MoNi4/6H-SiC(0001) Schottky contact by ML-r2SCAN -> interfacial energy γ 1.22 J m⁻²
ScNi2Ga on 3C-SiC(001) by ML-r2SCAN -> interfacial energy γ 1.27 J m⁻²
Pd2Ga/3C-SiC(110) Schottky contact by ML-r2SCAN -> interfacial energy γ 2.03 J m⁻²
Ni2In3/gallium antimonide (110) Schottky contact by ML-r2SCAN -> interfacial energy γ 0.75 J m⁻²
Cu2As/InAlAs2(001) Schottky contact by ML-r2SCAN -> interfacial energy γ 0.50 J m⁻²
ZrNi3/AlGaAs2(110) Schottky contact by ML-r2SCAN -> interfacial energy γ 0.85 J m⁻²
Fe3Sn/germanium(111) Schottky contact by ML-r2SCAN -> interfacial energy γ 1.64 J m⁻²
ScNi/gallium phosphide (110) Schottky contact by ML-r2SCAN -> interfacial energy γ -0.93 J m⁻²
Mg2Er/InGaAs2(110) Schottky contact by ML-r2SCAN -> interfacial energy γ -1.30 J m⁻²
V3B2/gallium nitride (000-1) Schottky contact by ML-r2SCAN -> interfacial energy γ 1.82 J m⁻²
dicobalt silicide/cadmium telluride (001) Schottky contact by ML-r2SCAN -> interfacial energy γ 1.54 J m⁻²
YZn/zinc selenide (001) Schottky contact by ML-r2SCAN -> interfacial energy γ -1.34 J m⁻²
dicalcium nitride/c-BN(001) Schottky contact by ML-r2SCAN -> interfacial energy γ 3.03 J m⁻²
La3In on 3C-SiC(001) by ML-r2SCAN -> interfacial energy γ 1.21 J m⁻²
VPd3 on ZnTe(001) by ML-r2SCAN -> interfacial energy γ 0.60 J m⁻²
PdSb2 on GaN(10-10) by ML-r2SCAN -> interfacial energy γ 1.80 J m⁻²
Sn4As3 on Si(001) by ML-r2SCAN -> interfacial energy γ 0.64 J m⁻²
niobium/aluminum phosphide (001) Schottky contact by ML-r2SCAN -> interfacial energy γ 0.17 J m⁻²
V3Sb/InGaP2(001) Schottky contact by ML-r2SCAN -> interfacial energy γ 0.21 J m⁻²
vanadium disilicide/3C-SiC(100) Schottky contact by ML-r2SCAN -> interfacial energy γ 2.66 J m⁻²
La5Si3 on BP(001) by ML-r2SCAN -> interfacial energy γ -0.21 J m⁻²
Mg2Y/zinc oxide (000-1) Schottky contact by ML-r2SCAN -> interfacial energy γ -6.97 J m⁻²
nickel monoaluminide/c-BN(001) Schottky contact by ML-r2SCAN -> interfacial energy γ 3.82 J m⁻²
LaGa2 on CdS(0001) by ML-r2SCAN -> interfacial energy γ -1.22 J m⁻²
NbB2 on O-terminated diamond(001) by ML-r2SCAN -> interfacial energy γ -2.99 J m⁻²
Sc5Pb3/silicon(100) Schottky contact, with Li segregation by ML-r2SCAN -> interfacial energy γ 0.15 J m⁻²
iridium oxide/cadmium selenide (10-10) Schottky contact by ML-r2SCAN -> interfacial energy γ 0.19 J m⁻²
lead/zinc sulfide (110) Schottky contact by ML-r2SCAN -> interfacial energy γ 0.45 J m⁻²
hafnium carbide/gallium arsenide (110) Schottky contact by ML-r2SCAN -> interfacial energy γ 0.73 J m⁻²
TaIr3/zinc sulfide (001) Schottky contact by ML-r2SCAN -> interfacial energy γ 1.69 J m⁻²
ZrGa2/gallium arsenide (100) Schottky contact by ML-r2SCAN -> interfacial energy γ 0.69 J m⁻²
Ni3Al on AlGaN2(0001) by ML-r2SCAN -> interfacial energy γ 1.79 J m⁻²